Output of a DFT surrogate (not simulated directly)

ML-r2SCAN predicts that Bi16Mg7InO48 (space group #69) has a formation enthalpy of -1.37 eV/atom.
ML-r²SCAN with HSE06's shift gives amorphous 51.5Al2O3·40.9SiO2·7.6ZrO2 (remark: a learned potential made the glass; this method failed a lab check) an estimated Tauc gap of 5.81 eV.
ML-r2SCAN gives Sr3Si5 (space group #187) a shear modulus of 35.2 GPa.
ML-r2SCAN gives Cd3SiTe5 (space group #140) a bulk modulus B0 of 26.8 GPa.
ML-r2SCAN gives La21Y3Zn8Cu21Si3 (space group #139) a formation enthalpy of -0.29 eV/atom.
ML-r²SCAN+rVV10 predicts that Hf15Ti4C16As4 (space group #166) has an estimated energy gap of 0.00 eV.
ML-r2SCAN gives Mn5Al2Zn2CuGe3 (space group #123) an estimated energy gap of 0.00 eV.
ML-r2SCAN predicts that TaPo2Te3 (space group #63) has a shear modulus of 10.8 GPa.
ML-r²SCAN+rVV10 predicts that amorphous 62WO3·28MgO·10SiO2 (remark: a learned potential made the glass) has a ΔE_form of -2.47 eV/atom.
ML-r2SCAN gives crystalline Ni3Ir/amorphous HfO2 (remark: a learned potential made the glass) a work of separation W_sep without relaxation of 1.59 J m⁻².
ML-r²SCAN+rVV10 gives TlRhSe3 (space group #160) a bulk modulus B0 of 44.6 GPa.
an ML model of the study of adsorption in HSE06 (starting from r²SCAN's structures) predicts that a Ca2MnAl2O7(001) slab (space group #113) has an energy of adsorption of CO from the Heyd–Scuseria–Ernzerhof (HSE06) functional of -0.53 eV.
ML-r2SCAN gives Fe45Zr38B17 amorphous alloy (remark: a learned potential made the glass; the modulus is about 15% above a fully relaxed glass's) a modulus of elasticity of 109 GPa.
an ML model of a learned potential predicts that Si₂₈.₉Ta₆.₈O₄₃.₁N₂₁.₂ glass has a volumetric mass density of 3.67 g/cc.
ML-DD-RSH-CAM gives Y on Cd's site in CdMgSe2 (space group I-42d) (remark: further charges may be stable) a (+1/0) CTL above the VBM of 3.19 eV.
ML-r2SCAN gives a TaW3Mo4(100) slab (space group #71) a surface energy of 3.27 J m⁻².
ML-r2SCAN predicts that amorphous SiO2/HfO2 with an oxide layer of 50% Gd and 50% Tm (remark: a learned potential made the glass; this method failed a lab check; the HfO2 is largely crystalline) has a change in threshold voltage of -0.345 V.
ML-r²SCAN+D4 gives TlY2BiO7 (space group P1) a formation enthalpy of -2.30 eV/atom.
ML-r²SCAN+rVV10 gives a film of La3TaO7(001) on PdSb2(100) (remark: this method failed a lab check) a work per unit area to separate the interface into two free surfaces of 0.72 J m⁻².
ML-r²SCAN+rVV10 with HSE06 band edges gives the interface between Ni(111) and Ca-terminated orthorhombic perovskite-type CaTiO3(010) a φBn of 1.08 eV.
ML-r²SCAN with HSE06 band edges predicts that a fluorine-for-sulfur substitution in PbGa2S4 (space group #70) (Δμ at the growth limit of lowest defect ΔHf) (remark: further charges may be stable) has a formation energy with the Fermi level at midgap of 0.70 eV.
ML-r2SCAN predicts that Bi3Fe/amorphous SiO2 (remark: a learned potential made the glass; this method failed a lab check) has an EWF of 4.05 eV.
ML-r²SCAN+rVV10 predicts that the interface between Ta(110) and rutile-type SnO2(100) (remark: this method failed a lab check) has a reversible work per unit area to separate the interface into two free surfaces of 4.48 J m⁻².
ML-r²SCAN with HSE06's shift gives amorphous 43.9La2O3·28.8SiO2·14.4HfO2·12.9ZrO2 (remark: a learned potential made the glass; this method failed a lab check) an estimated Tauc gap of 5.48 eV.
ML-r2SCAN gives a SmMn2SiC(112) slab (space group #63) a meta-GGA (r2SCAN) adsorption energy for *H of -0.98 eV.
an ML model of a dielectric-dependent hybrid+SOC gives the Ba0.5Pb0.5Zr0.5Hf0.5O3/NaSb0.5Ta0.5O3 interface, (001) orientation, at the in-plane lattice constant of SrSnO3 (remark: this method failed a lab check) a valence band offset ΔEv (positive if lower in NaTa0.5Sb0.5O3) of 0.91 eV.
ML-r²SCAN+rVV10 gives the (010) surface of MgSrSiS4 (space group P21/m) (from the bulk band edges) an ionisation energy of 6.45 eV.
ML-r²SCAN with hybrid band edges gives the amorphous Ta0.7Si0.3O2.35–Ge interface (remark: a learned potential made the glass; this method failed a lab check) a ΔEc (Ta0.7Si0.3O2.35 minus Ge) of 1.86 eV.
ML-r2SCAN gives a neutral N vacancy in LiMg3Zr4N8 (space group Cm) (N-rich) an E_form of -0.42 eV.
ML-BEEF-vdW, on RPBE's structures predicts that the (0001) surface of Ti3SiAs2 (space group P63/mmc) has a ΔE_ads of O* (DFT, BEEF-vdW) of -2.28 eV.
ML-r²SCAN+rVV10 predicts that a-As31S69 (remark: a learned potential made the glass) has a modulus of elasticity of 12.7 GPa.
ML-r2SCAN predicts that rubidium fluosilicate (space group #2) (remark: without LO-TO splitting) has a highest-frequency Γ mode without LO–TO splitting of 771 cm-1.